Machine-learning estimates, not calculations

* film of orthorhombic PtGe(001) on cubic AlAs(100): estimated r²SCAN+rVV10 (remark: this method failed a lab check: work of separation) work of separation (WoS) 1.88 J/m²
* film of 4H-CdBr₂(0001) [4H polytype] on rock-salt MgO(100): estimated r²SCAN+rVV10 work of separation (WoS) 0.25 J/m²
* P-6m2 ZrTe(10-11) on Pm-3m HoTl(110): estimated r²SCAN+rVV10 work of separation (WoS) 2.15 J/m²
* film of monoclinic V₂O₅(001) on spinel ZnRh₂O₄(111): estimated r²SCAN+rVV10 work of separation (WoS) 1.2 J/m²
* film of rhombohedral SrNiF₆(112̄0) on monoclinic Nb₂O₅(100): estimated r²SCAN+rVV10 work of separation (WoS) 0.49 J/m²
* film of cubic Rb₂TeCl₆(110) on tetragonal CuAlS₂(110): estimated r²SCAN+rVV10 work of separation (WoS) 0.44 J/m²
* film of monoclinic Sr₂B₂O₅(101) on orthorhombic OsAs₂(010): estimated r²SCAN+rVV10 work of separation (WoS) 0.42 J/m²
* film of orthorhombic Ti₆Ge₅(011) on tetragonal ZrAl₃(101): estimated r²SCAN+rVV10 work of separation (WoS) 2.96 J/m²
* film of hexagonal LaGa₂(0001) on paraelectric BaAl₂O₄(0001): estimated r²SCAN+rVV10 (remark: this method failed a lab check: work of separation) work of separation (WoS) 1.54 J/m²
* P63/mmc Mg(10-10) on Pmmn Cu3Al(100): estimated r²SCAN+rVV10 work of separation (WoS) 2.03 J/m²
* P6/mmm YCo5(10-10) on F-43m GaP(100): estimated r²SCAN+rVV10 (remark: this method failed a lab check: work of separation) work of separation (WoS) 3.32 J/m²
* film of tetragonal TiAlN₂(001) [rock salt (100)] on marcasite-type NiSb₂(101): estimated r²SCAN+rVV10 work of separation (WoS) 1.73 J/m²